| Formula | Symmetry | Case | Method | Remark | Defect formation enthalpy with the Fermi energy at midgap [eV] |
|---|---|---|---|---|---|
| LiBiGe3Te5 | R3m, rhombohedral | aluminum in an interstitial position (Al_i), growth conditions giving the lowest defect formation energy | ML-r²SCAN+rVV10 with HSE06 band edges | further charges may be stable | 1.82 |